Estimated by a model fitted to DFT

Crystal  Method  Interface separation energy [J m⁻²]
Fm-3m Be₂C(111)/Pm-3m KMgH₃(110)  ML-estimated r2SCAN+rVV10  0.6
Pm-3m PdCu₃(110)/Cmcm FeAl₆(100)  ML-estimated r2SCAN+rVV10  4
Fm-3m Yb(111) on P4/mbm Ta3B2(100)  ML-estimated r2SCAN+rVV10  2.4
Cmcm TiSi₂(021)/Fm-3m Ag(110)  ML-estimated r2SCAN+rVV10  2